According to ML-r2SCAN+U, MgTlCrBr3F3 (space group P-1, No. 2) has a hole effective mass mh* of 1.5 m_0.
According to ML-r2SCAN+rVV10, non-crystalline Al0.63La0.25Si0.12O1.21N0.23 (remark: a learned potential made the glass) has a mass density ρm of 4.1 g cm⁻³.
According to ML-r2SCAN meta-GGA, Hf6Ta3Sn2C4 (space group Pm, No. 6) has a compression modulus of 175 GPa.
At the ML-r2SCAN+rVV10 with HSE06 band edges level, Ni(111) on NaF(001) shows an n-type SBH of 4.0 eV.
According to ML-r2SCAN meta-GGA, Tl3Hf in contact with amorphous Al2O3, with 2 interfacial O atoms per nm² (remark: a learned potential made the glass) has a rigid work of separation of 1.6 J/m².
According to ML-r2SCAN+rVV10, amorphous Nb42Hf29Cu15Si14 oxide (remark: a learned potential made the glass) has an E_form of -3.0 eV per atom.
At the ML-r2SCAN+rVV10 level, CoAl(110) on Mo2C(111) (ζ-Fe2N structure) (remark: this method failed a lab check) shows an ideal work of separation of 3.3 J/m².
At the ML-HSE06 on a learned potential's paths level, Li migration by the interstitial mechanism in LiNb3O8 (space group C2/c) (charge: 1, path: the easiest) shows an Em of 0.6 eV.
According to ML-r2SCAN with HSE06 band edges, an Al_N center in ordered Sc0.125Al0.875N (space group Cm, No. 8) (optimal growth conditions for forming the defect) (remark: further charges may be stable) has a formation energy (EF = Eg/2) of 5.5 eV.
According to an ML model of a learned potential, non-crystalline Te44Sb23Ge20Si13 has a ρ_mass of 5.2 g cm⁻³.
At the ML-r2SCAN+rVV10 level, the (001) facet of K4Rb3Sr6Sn2Te7As3 (space group P4/nmm, No. 129) shows a VBM depth below vacuum of 2.2 eV.
According to ML-DD-RSH-CAM, a Cl_O center in V2O5 (space group C2/m, No. 12) (remark: further charges may be stable) has a charge-state transition level (+/0) referenced to the VBM of 2.4 eV.
According to ML-r2SCAN meta-GGA, KNa2Sb (space group P-1, No. 2) (at T = 300 K) has a lattice thermal conductivity κ_pure of isotopically pure material of 0.7 W m-1 K-1.
At the ML-r2SCAN meta-GGA level, Fr2AgGaF6 (space group Fm-3m) shows an average electron effective mass of 0.4 m_0.
At the ML model of a dielectric-dependent hybrid with spin–orbit coupling level, the CaHfO3/Na0.5K0.5SbO3 heterojunction, (001) orientation, at the in-plane lattice constant of SrTiO3 (remark: this method failed a lab check) shows a valence band offset (CaHfO3 relative to K0.5Na0.5SbO3) of 0.4 eV.
At the ML-r2SCAN meta-GGA level, Ca2Rh3Sb (space group R-3m) shows a predicted band gap Eg of 0.0 eV.
At the ML-r2SCAN meta-GGA level, SrY3In7Ni9 (space group I-42d, No. 122) shows a formation enthalpy of -0.4 eV per atom.
According to ML-r2SCAN meta-GGA, non-crystalline La2O3-Bi2O3-SiO2 (21.4 mol% SiO2 and 19.6 mol% Bi2O3, balance La2O3) (remark: a learned potential made the glass) has an E_form of -2.9 eV per atom.
At the ML-r2SCAN+D4 level, ZrMo2 (space group P-3m1, No. 164) shows a compression modulus of 188 GPa.
At the ML-r2SCAN meta-GGA level, KNa3Be8B4O12F8 (space group R32) shows an average electron effective mass of 0.6 m_0.
At the ML-r2SCANh level, NaZnInSiO5 (space group R-3m, No. 166) (remark: without LO-TO splitting) shows a maximum zone-center phonon frequency (no LO-TO splitting) of 986 cm-1.
At the ML-r2SCAN with HSE06 band edges level, a N_O center in Cs2UO2(P2O7) (space group Pmmn, No. 59) (optimal growth conditions for forming the defect) (remark: further charges may be stable) shows a formation energy (EF = Eg/2) of 2.9 eV.
At the ML-r2SCAN meta-GGA level, crystalline Mo3Ti in contact with amorphous HfSiO4, with 4.5 interfacial O atoms per nm² (remark: a learned potential made the glass) shows a rigid work of separation of 1.7 J/m².
According to an ML model of the study of a defect (r2SCAN, against HSE06's band edges), a H_i center in Sr2As7I (space group P2_13, No. 198) (remark: further charges may be stable) has a defect formation energy for a midgap Fermi level, minimized over the allowed atomic chemical potentials of 1.5 eV.
According to ML-RPBE, the (101) facet of ordered Cs0.25K0.5Li0.25Ge0.5Si0.5 (space group Pnma, No. 62) has a N adsorption energy (RPBE) of 0.6 eV.
At the ML-DD-r2SCANH with spin-orbit coupling level, CuYS2 (space group P3m1, No. 156) shows a predicted band gap Eg of 2.4 eV.
According to an ML model of a learned potential, non-crystalline Te48As35Se17 has a ρ_mass of 5.2 g cm⁻³.
According to ML-r2SCAN meta-GGA, Sr2GeF8 (space group C2/m, No. 12) has a predicted band gap Eg of 6.4 eV.
At the ML-r2SCAN+rVV10 level, a GaN(10-10) [P6_3mc]/BaMg2Sb2(10-11) [P-3m1] junction (remark: this method failed a lab check) shows an ideal work of separation of 1.1 J/m².
At the ML-r2SCAN meta-GGA level, amorphous Ge6Se73Te21 (remark: a learned potential made the glass) shows a static k value of 14.
According to ML-r2SCAN meta-GGA, C12H20MgN2 (space group P-1, No. 2) has a low-frequency dielectric constant of 3.8.
At the ML-r2SCAN meta-GGA level, Mg2Be3ZnTe6 (space group P2, No. 3) shows a shear modulus of 25 GPa.